Estimates for ideal, clean interfaces

Within ML-estimated r²SCAN+rVV10, Pm3̄m TiRe(110) deposited on Pm3̄m NdCd(110) is found to have a work of separation of 3.2 J/m². Y(0001) deposited on rock salt-type VN(110) was studied in ML-estimated r²SCAN+rVV10 (remark: this method has passed no lab check, and failed one on pairs that react), where its work of separation equals 3.84 J/m². P63/mmc Pm(0001) on Cmcm Ca3VN3(010) was studied in ML-estimated r²SCAN+rVV10 (remark: this method failed a lab check: work of separation), where its work of separation equals 1.42 J/m². Within ML-estimated r²SCAN+rVV10, Fd3̄m HfMo₂(110) deposited on I4/mcm Pt₃Ge(112) is found to have a work of separation of 5.49 J/m². Within ML-estimated r²SCAN+rVV10, Fd-3m CoAl2O4(100) on F-43m TiNiSn(100) is found to have a work of separation of 2.59 J/m². Y(0001) deposited on molybdenum disilicide-type MoSi₂(101) was studied in ML-estimated r²SCAN+rVV10 (remark: this method has passed no lab check, and failed one on pairs that react), where its work of separation equals 3.42 J/m². Within ML-estimated r²SCAN+rVV10, Cmcm ScSi(010) deposited on I4/mcm CoSn₂(110) is found to have a work of separation of 1.92 J/m². P6₃/mmc Ti₂AlN(0001) deposited on P6/mmm FeSn(202̄1) was studied in ML-estimated r²SCAN+rVV10, where its work of separation equals 3.68 J/m². P6₃/mmc Zr(101̄0) deposited on Pnma BaH₂(100) was studied in ML-estimated r²SCAN+rVV10 (remark: this method failed a lab check: work of separation), where its work of separation equals 1.67 J/m². Within ML-estimated r²SCAN+rVV10, I4̄2m Ag₂BaGeS₄(110) deposited on Fm3̄m Na₂S(111) is found to have a work of separation of 0.74 J/m². Pm3̄m FeCo(110) deposited on Fd3̄m MgCu₂(110) was studied in ML-estimated r²SCAN+rVV10, where its work of separation equals 3.3 J/m². Fm3̄m PbSe(100) deposited on Pm3̄m KMgF₃(100) was studied in ML-estimated r²SCAN+rVV10, where its work of separation equals 0.37 J/m².